Machine-learning estimates, not calculations

ML-estimated HSE06 predicts that Ti at a site normally held by Hf adjacent to B occupying one Hf site in baddeleyite-type HfO2 (remark: shallow levels aren't counted) has a location of ε(-3/-4) above the valence band edge of 5.67 eV.
estimated HSE06 predicts that the P_Ca-Te_F pair in CaF2 in Fm-3m (remark: shallow levels aren't counted) has a position of the -2/-4 level above the VBM of 8.45 eV.
surrogate HSE06 predicts that the Be_i defect next to the B_Zn substitutional defect in zinc-blende ZnS (remark: shallow levels aren't counted) has a +3/+1 level relative to the VBM of 1.65 eV.
ML-predicted HSE06 gives the nearest-neighbour pair of Li at a site normally held by Si and an extra Cr atom between lattice sites in sinoite (Si2N2O) (remark: shallow levels aren't counted) a ε(0/-1) referenced to the valence band edge of 2.2 eV.